monoclinic Ca6MoWO12 (No. 14) by ML-r2SCAN+U → E_form -2.99 eV/atom
CdRh2RuO6 (R3) by ML-r²SCAN → E_form -1.03 eV/atom
orthorhombic Mg2Pt3RhO (No. 63) by ML-r²SCAN → E_form -0.90 eV/atom
tetragonal Zr(SiO3)2 (No. 137) by ML-r2SCAN+rVV10 → E_form -3.24 eV/atom
Gd3Ga (Pm-3m) by ML-r²SCAN → E_form -0.33 eV/atom
Ac2In18Cu2Ge3Bi16 (R3) by ML-r2SCAN+rVV10 → E_form -0.11 eV/atom
monoclinic TcS4I (No. 12) by ML-vdW-DF-cx → E_form -0.25 eV/atom
K2AgF4 (Cmce) by ML-r²SCAN → E_form -2.32 eV/atom
triclinic Ba8W7Au24Te (No. 1) by ML-HSE06 → E_form -0.38 eV/atom
monoclinic KCaAsS4 (No. 11) by ML-r2SCAN+rVV10 → E_form -1.16 eV/atom
Ag16InB15Se32 (I-4) by ML-r²SCAN → E_form -0.15 eV/atom
Co12PdRh2 (C2/m) by ML-r²SCAN → E_form 0.03 eV/atom
Pt3Cu2ZnH2 (P4/mmm) by ML-GGA-PBEsol → E_form -0.19 eV/atom
monoclinic Tb4TmAlCoAg (No. 8) by ML-r²SCAN → E_form -0.23 eV/atom
monoclinic ZnMn5(PO4)4 (No. 12) by ML-r2SCAN+U → E_form -2.39 eV/atom
trigonal Rb3Nb5O14 (No. 157) by ML-r2SCANh → E_form -2.80 eV/atom